ML estimates for real and hypothetical materials.

a crystalline TiWN$_2$ gate on a-HfO$_2$, interfacial oxygen 4.5 nm⁻² was studied in ML-r²SCAN (remark: a learned potential made the glass), where its work per unit area to separate the interface without relaxation equals 4.66 J m-2.